Predictions of a model fitted to DFT for possibly hypothetical materials.

## amorphous Sn63Al15Si11Zn11 oxide
ML-r2SCAN+rVV10 results
remark: a learned potential made the glass
ΔE_form: -2.05 eV per atom

## C₁₀H₁₁AuIN₃ (P1̄)
ML-r2SCAN+rVV10 results
remark: without LO-TO splitting
highest-frequency Γ mode without LO–TO splitting: 3281 cm^-1

## Zr₃Au contact on H-terminated diamond (001)
ML-r2SCAN results
interfacial energy per unit area (γ_int): 1.84 J/m²

## BiTiF7 (P21), interstitial Ti, in the growth that favours it most
ML-r2SCAN+rVV10 with HSE06 band edges results
remark: further charges may be stable
energy of defect formation with the Fermi level at the gap centre: -1.29 eV

## BaSr3Ti4O12 (I4mm), interstitial H
an ML model of the study of a defect (r2SCAN, against HSE06's band edges) results
remark: further charges may be stable
defect formation energy at mid-gap under the most favorable growth conditions: 0.38 eV

## amorphous HfO₂-ZrO₂-Sc₂O₃ (molar ratio 72.8:18.5:8.7)
ML-r2SCAN with HSE06's shift results
remark: a learned potential made the glass; this method failed a lab check
estimated Tauc gap energy E_T: 5.33 eV

## ScPdF(021) surface (Pmmn)
ML-r2SCAN results
surface energy γ: 0.77 J/m²

## MoRuBaF₆ (P2₁/c)
ML-r2SCAN+U results
conduction-band effective mass: 14.2 m0

## MnPt2Sn3 (Cmmm), neutral Pt vacancy, Pt-rich
ML-r2SCAN results
E_f: 1.70 eV

## amorphous Fe46P39B11W4
ML-r2SCAN results
remark: a learned potential made the glass
mass density: 6.47 g/cm^3

## Bi₂Pt₂Au (R3̄m)
ML-r2SCAN+rVV10 results
modulus of rigidity: 23.9 GPa

## Pb₂Cd₂K₃Rb (Pm)
ML-r2SCAN results
conduction-band effective mass: 0.54 m0

## TlKCs₂Cl₆ (Fm3̄m)
ML-HSE06 results
estimated band-gap energy: 3.73 eV

## Ba2TeMoO8 (P21)
ML-evGW0 results
estimated band-gap energy: 5.82 eV

## Be7SiN6 (Pmm2), (010) surface
ML-r2SCAN+rVV10 results
valence band maximum below the vacuum level: 5.59 eV

## Zr3Sr on amorphous Al2O3
ML-r2SCAN results
remark: a learned potential made the glass; this method failed a lab check
effective gate work function φ_m,eff: 3.26 eV